Machine-learning estimates, not calculations

Q: What does estimated r2SCAN+rVV10 give for Ca2AsI(10-11) with a V2AlC(0001) overlayer (remark: this method failed a lab check: work of separation)?
A: The work of separation (WoS) is 1.41 J m⁻².